Source of all values: a machine-learned model estimating the named method's output, not calculations or measurements. Some random noise has been added.

Within ML-predicted HSE06, the defect binding energy (pair and separate parts all uncharged, positive means bound) for substitutional P and N occupying one Ge site in adjacent positions in the Ge lattice comes to 1.0 eV.
For a system consisting of an extra O atom between lattice sites held at a vacancy whose nearest neighbours include three As in silicon, the ML-predicted HSE06 interstitial binding energy (relative to the existing neutral cluster and a distant neutral interstitial, positive if bound) is 1.3 eV.
The incremental interstitial binding energy for silicon containing an interstitial Zr atom attached to the dopant-decorated vacancy Bi4V (remark: all defects neutral), according to ML-predicted HSE06, is about 0.88 eV.
Next is an extra N atom between lattice sites attached to the In3V complex in Si (Fd-3m) (remark: all defects neutral), where ML-predicted HSE06 puts the binding energy of the added interstitial at 3.22 eV.
Using ML-predicted HSE06, we find that the binding energy for the nearest-neighbour pair of the Re_Ge substitutional defect and Y at a site normally held by Si in SiGe, ordered as zinc blende (the real alloy is random) (remark: all defects neutral) is about 1.7 eV.
For reference, the ML-predicted HSE06 trap binding energy (last interstitial only, all species neutral, positive if trapped) for the vacancy-centred Ga3V cluster in silicon with Ru at an interstitial site attached is about 2.34 eV.
Here the pairing energy (isolated neutral defects minus neutral pair, positive if bound) for the Ag_i defect with a substitutional In atom as its nearest neighbour in Si (Fd-3m) is given by ML-predicted HSE06 as about 1.70 eV.
